These calculated values have been blurred a little, so none is exact.

Evaluating the energy of the lowest-lying structure found with net charge +2 and pair distance 3.85 Å, referenced to the closest pair for a defect pair of a Si dopant on an Al site and a Zr dopant on an Al site in alpha-Al2O3 (R-3c, no. 167) with approximate DFT-r2SCAN gives -0.16 eV.
In approximate DFT-HSE06, the segregation energy from bulk Ge associated with the Ge/Si(001) heterostructure with an interfacial Ge or Si atom replaced by In (1.69×10¹⁴ per cm²) is 0.0 eV.
Density functional theory with approximate DFT-HSE06 puts the migration energy along [0 0 1] for Mn hopping between interstitial positions in rutile O2Ti (P42/mnm, no. 136, triply positive, unpaired electrons: 4) at about 0.9 eV.
The approximate DFT-r2SCAN value of the highest saddle-point energy for solute jumps for Zr migration by the vacancy mechanism in Sc2O3 (Ia-3, bixbyite, on Sc's site, paired with a vacancy of Sc, charge -2) is 3.4 eV.
Approximate DFT-HSE06 predicts the E_m in the (1 0 0) plane for vacancy-mediated F diffusion on the O sublattice in monoclinic O2Zr (P21/c, no. 14, triply positive) (remark: The guest and the vacancy have formal charges of one sign, so they may repel, and be kept together only by the definition) to be about 1.16 eV.
In this work, the interfacial work of separation for a film of TiIr3(100) on SrZnF4(001) (remark: this method failed a lab check: work of separation) at the approximate r²SCAN+rVV10 level is 2.1 J/m^2.
The approximate DFT-r2SCAN value of the diffusion activation energy for vacancy-mediated Ga diffusion on the Ni sublattice in Ni is 3.11 eV.
